Estimated by a model fitted to DFT

Ge on the Zr site neighboring P on the Zr site (Ge_Zr–P_Zr) in monoclinic zirconium dioxide was studied in ML-hybrid DFT (HSE06), where its association energy for Fermi level at the host's own trapped hole's level (> 0 is attractive) equals 0.41 eV.